ordered Rb₀.₅Na₀.₅S (P6̄2m, hexagonal), (202̄1) slab, from the bulk band edges; ML-r2SCAN+rVV10; ionization energy 3.5 eV
Ge–As–Se–S glass (22 at.% Ge, 33 at.% As, 12 at.% Se and 33 at.% S); ML-DFT-HSE06 (remark: a learned potential made the glass); estimated gap without tail states 2.2 eV
Zr3CaB5 (P-6m2); ML-DFT-r2SCAN; formation energy -0.8 eV per atom
AgGaSi2P4 (I-4), neutral P vacancy, P-rich; ML-r2SCAN+rVV10; formation energy 2.7 eV
AgIn₅Ga₄ (P4/mmm, tetragonal); ML-DFT-PBEsol; formation energy 0.1 eV per atom
P-6m2 InSe(0001) on R-3m Bi2Te3(0001); ML-r2SCAN+rVV10 with HSE06 band edges; valence offset (film less substrate) -0.2 eV
In–Ge–Te–Se glass (59 at.% In, 23 at.% Ge, 12 at.% Te and 6 at.% Se); ML-r2SCAN+rVV10 (remark: a learned potential made the glass); Young's modulus 43 GPa
Si₀.₆₃₄C₀.₃₆₆:H glass (7 at.% H, 2.501 g/cm3); ML-DFT-r2SCAN (remark: a learned potential made the glass); static dielectric constant 14
Ga₀.₀₆₂₅Al₀.₉₃₇₅P–GaSb₀.₁₈₇₅As₀.₈₁₂₅ heterointerface, pseudomorphic on In₀.₇₅Ga₀.₂₅As(001); ML-HSE06 + spin-orbit coupling (remark: this method failed a lab check); hole barrier from the first layer into the second -0.8 eV
ZrYBaOx glass (Zr:Y:Ba = 65:24:11); ML-r2SCAN+rVV10 (remark: a learned potential made the glass); density 5.4 g/cm³
film of Ni₃Ge on SiGe(110); ML-DFT-r2SCAN; interface energy 0.6 J/m²
Ga₂OSeS (C2/m, monoclinic); ML-r2SCAN+rVV10 (remark: without LO-TO splitting); highest zone-center phonon 723 cm⁻¹